Estimates, from a fitted model

compound | ML-estimated lattice thermal conductivity [W/(m K)]
MnFeN6: 6.9
Lu2Ag2Te4H2S: 0.67
CuIn0.17Al0.83Te2: 4.3
DyAsS: 5.5
MgBiSeO: 2.0
Y3GeSbTe7: 0.70
Ce0.91Fe3.95Ru0.05Sb11.97: 1.5
GaHgSbS: 1.3
AgCdSbSe3 [F-43m]: 0.42
GaSb6Ru [Im-3]: 2.0
AlGaHgTe4: 1.2
LuNi0.82Co0.18Sb: 3.8
IrSnSe: 9
CuIn0.6Al0.4S2: 4.7
In2Se4V [C2/m]: 1.8
CrAs0.12Sb0.88: 4.4
Ge0.47Sb2Te0.53Ru: 2.0
BaCa2P2: 2.8
YSrCuSe3: 1.8
Ba3Sb2Se7: 0.51
AgHg2SbTe4: 0.35
Yb0.94Fe3.8Zr0.2Sb12.07: 1.2
SrMgBi2: 1.4
HfCoBi: 9
Ca5Ga2Sb6: 1.2
Pr3Cu3Sb7: 2.2
ZnSiSb2: 11
Ti0.618Pt0.412Se2: 4.3
GeGaTe3 [R-3]: 1.3
Yb0.2275Ce0.6825Sb11.97Os4: 1.6
Ca2HoRuO6: 3.2
BaSnSb2: 1.1